{"formula": "melt-quenched amorphous Sr-Si-Al-O-N (cation ratio Sr:Si:Al = 64:34:2, N/(N+O) = 0.17)", "xc": "ML-r2SCAN", "remark": "a learned potential made the glass", "ΔE_form [eV per atom]": -2.79}
{"formula": "Te", "sg": "C2/m, no. 12", "case": "isolated Li solute atom", "xc": "ML-r²SCAN+rVV10", "solution enthalpy referenced to the pure solute element [eV]": -0.92}
{"formula": "In₂TeO₆", "sg": "P321, no. 150", "case": "Cl_O center, at the defect's most favorable μ limit", "xc": "ML-r²SCAN with HSE06 band edges", "remark": "further charges may be stable", "energy of defect formation with the Fermi level at the gap centre [eV]": 1.11}
{"formula": "ErMn₂B₂", "sg": "I4/mmm, no. 139", "xc": "ML-r2SCAN", "ΔE_f [eV per atom]": -0.42}
{"formula": "Ba₁₁SnP₁₂W₄Au₉", "sg": "Fm3̄m, no. 225", "xc": "ML-r²SCAN+rVV10", "ΔE_f [eV per atom]": -0.84}
{"formula": "Mg₃NiO₄", "sg": "R3̄m, no. 166", "case": "(011̄8) facet", "xc": "ML-r²SCAN+rVV10", "ionization potential [eV]": 4.65}
{"formula": "gold (111)–bismuth oxyiodide monolayer interface", "xc": "ML-r²SCAN+rVV10 with HSE06 band edges", "remark": "this method failed a lab check", "n-type barrier height [eV]": -0.23}
{"formula": "Cu₃Ir₂Pt", "sg": "Cmmm, no. 65", "xc": "ML-r2SCAN", "free-carrier plasma frequency [eV]": 5.14}
{"formula": "Y2PuNi3Ge7Pd", "sg": "P2/m", "xc": "ML-r2SCAN", "ΔE_f [eV per atom]": -0.63}
{"formula": "Y₃HfZn₄", "sg": "P4/mmm, no. 123", "case": "(001) facet", "xc": "ML-RPBE", "DFT (RPBE) adsorption energy for O* [eV]": -2.70}
{"formula": "Co₄ZnGe₃", "sg": "R3, no. 146", "case": "(011̄2) facet", "xc": "ML-r2SCAN", "E_surf [J m⁻²]": 1.46}
{"formula": "LiCdVO₄", "sg": "Cmcm, no. 63", "case": "(010) facet, from the bulk band edges", "xc": "ML-r²SCAN+U", "ionization potential [eV]": 8.07}
{"formula": "palladium (111)/zinc blende-type silicon carbide (110)", "xc": "ML-r²SCAN+rVV10 with HSE06 band edges", "n-type barrier height [eV]": 0.89}
{"formula": "CrMn₂NiN", "sg": "P4/mmm, no. 123", "xc": "ML-LDA", "modulus of elasticity in shear [GPa]": 130}
{"formula": "Co3PIn3", "sg": "P63/m", "case": "neutral In vacancy, In-rich", "xc": "ML-r2SCAN", "ΔE_f [eV]": 0.83}
{"formula": "Na₂Pd₃Se₄", "sg": "I4/m, no. 87", "xc": "ML-r²SCAN+rVV10", "remark": "without LO-TO splitting", "highest optical phonon frequency at Γ [cm⁻¹]": 245}